Values estimated by a neural network (not simulated directly).

* film of TlI(010) on NaHF2(11-20): ML-r²SCAN+rVV10 (remark: this method failed a lab check) work of separation (WoS) 0.23 J m⁻²
* (313) Hf16Al3Ni3AsIr surface (space group #42): ML-r2SCAN meta-GGA ΔE_S* (r2SCAN) -3.88 eV
* SrGe2Pd3 (space group #191): ML-r2SCAN meta-GGA E_form -0.61 eV/atom
* Cs3La2AlZn6S12 (space group C2/c): ML-r2SCAN meta-GGA high-frequency dielectric constant ε∞ 4.71